Q: What does ML-r²SCAN+rVV10 give for a-Te0.57B0.23Sr0.14Na0.06O1.655 (remark: a learned potential made the glass)?
A: The ΔE_form is -1.70 eV per atom.

Q: What does ML-r²SCAN+rVV10 give for amorphous Ag13Ta22Se65 (remark: a learned potential made the glass)?
A: The ΔE_form is -0.58 eV per atom.

Task: estimate the ML-r²SCAN+rVV10 result for a-SiAlBaOxNy (Si:Al:Ba = 51:40:9, O:N = 56:44) (remark: a learned potential made the glass).
Answer: ΔE_form -2.22 eV per atom

Task: estimate the ML-r²SCAN+rVV10 result for a-Ge8Sb49Se17Te26 (remark: a learned potential made the glass).
Answer: ΔE_form 0.01 eV per atom

Task: estimate the ML-DFT-r2SCAN result for amorphous Zr61Fe29Na10 (remark: a learned potential made the glass).
Answer: ΔE_form 0.17 eV per atom

Task: estimate the ML-DFT-r2SCAN result for a-B42Si5Ta18W35 (remark: a learned potential made the glass).
Answer: ΔE_form -0.11 eV per atom

Task: estimate the ML-r²SCAN+rVV10 result for a-H11N12O5Si72 (2.644 g/cc) (remark: a learned potential made the glass).
Answer: ΔE_form -0.17 eV per atom

Task: estimate the ML-r²SCAN+rVV10 result for a-Si0.53N0.47 (2.742 g/cc) (remark: a learned potential made the glass).
Answer: ΔE_form -0.78 eV per atom

Q: What does ML-r²SCAN+rVV10 give for amorphous Sb58Ge27Zn15 oxide (remark: a learned potential made the glass)?
A: The ΔE_form is -1.53 eV per atom.

Task: estimate the ML-r²SCAN+rVV10 result for a-Si0.8P0.12Al0.08O2.02 (remark: a learned potential made the glass).
Answer: ΔE_form -2.89 eV per atom

Task: estimate the ML-r²SCAN+rVV10 result for a-SiGaOxNy (Si:Ga = 92:8, O:N = 83:17) (remark: a learned potential made the glass).
Answer: ΔE_form -2.51 eV per atom

Q: What does ML-r²SCAN+rVV10 give for a-Ge33Sb22Te45 (remark: a learned potential made the glass)?
A: The ΔE_form is 0.08 eV per atom.

Task: estimate the ML-r²SCAN+rVV10 result for a-As6Te73Zr21 (remark: a learned potential made the glass).
Answer: ΔE_form -0.29 eV per atom

Task: estimate the ML-r²SCAN+rVV10 result for a-Ge28In18Se27Te27 (remark: a learned potential made the glass).
Answer: ΔE_form -0.20 eV per atom

Task: estimate the ML-r²SCAN+rVV10 result for amorphous Sn18Ag12Se70 (remark: a learned potential made the glass).
Answer: ΔE_form -0.11 eV per atom

Q: What does ML-DFT-r2SCAN give for Al9Cu9La7Zr75 metallic glass (remark: a learned potential made the glass)?
A: The ΔE_form is 0.00 eV per atom.

Q: What does ML-r²SCAN+rVV10 give for a-Ti0.5B0.39La0.11O1.75 (remark: a learned potential made the glass)?
A: The ΔE_form is -3.09 eV per atom.

Task: estimate the ML-DFT-r2SCAN result for a-Fe35N10Ni47P8 (remark: a learned potential made the glass).
Answer: ΔE_form -0.05 eV per atom

Q: What does ML-r²SCAN+rVV10 give for a-As6Te94 (remark: a learned potential made the glass)?
A: The ΔE_form is 0.14 eV per atom.

Q: What does ML-r²SCAN+rVV10 give for a-SiBAlOxNy (Si:B:Al = 61:31:8, O:N = 53:47) (remark: a learned potential made the glass)?
A: The ΔE_form is -1.90 eV per atom.

Task: estimate the ML-r²SCAN+rVV10 result for a-Ge27S27Se46 (remark: a learned potential made the glass).
Answer: ΔE_form -0.18 eV per atom

Task: estimate the ML-r²SCAN+rVV10 result for amorphous Sb43Ge30Se27 (remark: a learned potential made the glass).
Answer: ΔE_form 0.02 eV per atom

Q: What does ML-r²SCAN+rVV10 give for a-SiBOxNy (Si:B = 85:15, O:N = 68:32) (remark: a learned potential made the glass)?
A: The ΔE_form is -2.20 eV per atom.

Task: estimate the ML-r²SCAN+rVV10 result for amorphous Al70C22Si8 oxide (remark: a learned potential made the glass).
Answer: ΔE_form -2.96 eV per atom

Task: estimate the ML-r²SCAN+rVV10 result for a-Nb0.67Pb0.33O2.005 (remark: a learned potential made the glass).
Answer: ΔE_form -2.53 eV per atom

Task: estimate the ML-r²SCAN+rVV10 result for amorphous Mo38Hf34Ge18Ti10 oxide (remark: a learned potential made the glass).
Answer: ΔE_form -2.74 eV per atom

Q: What does ML-r²SCAN+rVV10 give for a-Al0.87Ca0.13O1.435 (remark: a learned potential made the glass)?
A: The ΔE_form is -3.26 eV per atom.

Q: What does ML-DFT-r2SCAN give for amorphous Ni67P33 (remark: a learned potential made the glass)?
A: The ΔE_form is -0.41 eV per atom.

Task: estimate the ML-r²SCAN+rVV10 result for amorphous Si44B36Zr20 oxide (remark: a learned potential made the glass).
Answer: ΔE_form -2.94 eV per atom

Task: estimate the ML-r²SCAN+rVV10 result for a-Hf0.86Sr0.14O1.86 (remark: a learned potential made the glass).
Answer: ΔE_form -3.70 eV per atom

Task: estimate the ML-r²SCAN+rVV10 result for a-Si–N–H (68 at.% Si, 9 at.% N and 23 at.% H, 2.279 g/cc) (remark: a learned potential made the glass).
Answer: ΔE_form 0.06 eV per atom

Q: What does ML-r²SCAN+rVV10 give for a-As12Ge42Si46 (remark: a learned potential made the glass)?
A: The ΔE_form is 0.14 eV per atom.